ML-DFT-r2SCAN predicts that ZnNbN2 (I41/amd) has a formation energy per atom including spin-orbit coupling of -0.57 eV atom⁻¹. ML-r2SCAN+rVV10 with HSE06 band edges predicts that Nb on Sn's site in BaSnS3 (Pnma) (in the growth that favours it most) (remark: further charges may be stable) has a formation energy in the +1 charge state with the Fermi level at the valence band maximum of -0.31 eV. ML-r2SCAN+rVV10 gives ordered Sr0.5Ca0.5AgGe (Pc) a transverse contraction ratio of 0.277. ML-r2SCAN+U gives PdPuO4 (R-3m) an electron DOS mass mde of 3.4 m0.